These calculated values have been blurred a little, so none is exact

α-Al2O3, C on Al's site next to Y on Al's site
functional: approximate HSE06
remark: C_Al–Y_Al(-4) has rearranged away from the named sites; the host may rearrange around C_Al–Y_Al(-4); C_Al–Y_Al(-5) can rearrange into a lower defect; C_Al–Y_Al(-5) has rearranged away from the named sites; the host may rearrange around C_Al–Y_Al(-5); C_Al–Y_Al(-5) may not be converged
energy of the -4/-5 transition above the valence band top: 6.05 eV

monoclinic HfO2 (P21/c), C in place of one O atom next to Mg replacing a Hf atom
functional: approximate HSE06
binding energy (positive if they attract) (between neutral defects): 5.37 eV

3C-SiC (F-43m), substitutional P on the Si sublattice paired with a C vacancy
functional: approximate HSE06
binding energy (positive if they attract) (Fermi level at the valence band's top): -0.85 eV